Learned estimates of DFT results for real and hypothetical materials (not calculations)

[ML-r2SCAN+rVV10] Cs15K4Rb5Te8Pt4(001) in Pnma: specific surface energy = 0.30 J m-2
[ML-DFT (r2SCAN)] film of Ni3Ge on BP(001): interfacial energy γ = 1.16 J m-2
[ML-DFT (r2SCAN)] CdAg4F6 in P4/mnc: conduction-band effective mass = 0.44 m_e
[ML-r2SCAN+rVV10] O-ended PtCoO2(01−11)–Pd(001) interface (remark: this method failed a lab check): work of separation = 2.35 J m-2
[ML-DFT (r2SCAN)] Ir5Ta in Cmmm, Ir and Ta on each other's sites, charge: 0: total energy change on exchanging the positions of two nearby atoms = 1.66 eV
[ML-r2SCAN and HSE06] GaZnCuF6 in P-31c: static dielectric constant κ = 7.0
[ML-r2SCAN with HSE06 band edges] film of VPt on InGaAs2(001) (remark: this method failed a lab check): ΦBn = 0.02 eV
[ML-DFT (r2SCAN)] Ga2Mo4C3 in P-6m2: estimated bandgap energy = 0.00 eV